| formula | symmetry | functional | bulk elastic modulus [GPa] |
|---|---|---|---|
| NiZn8 | I4/mmm | ML-r²SCAN | 108 |
| In5Ga5Bi | P-6m2 | ML-r²SCAN | 48 |
| intermetallic Ta6MoPd | P4/mmm, No. 123 | ML-r²SCAN+rVV10 | 224 |
| YPd6Ge (yttrium palladium germanide) | P4/mmm, No. 123 | ML-r²SCAN | 153 |
| intermetallic Sr5InGa5 | P-6m2, No. 187 | ML-r²SCAN | 36 |
| TiGeO4 | I41md | ML-r²SCAN+rVV10 | 246 |
| Cs3Mo2O7Br | P6_3/mmc, No. 194 | ML-r²SCAN | 21 |
| BaAg2AlTe4 (barium silver aluminum telluride) | I222, No. 23 | ML-r²SCAN | 35 |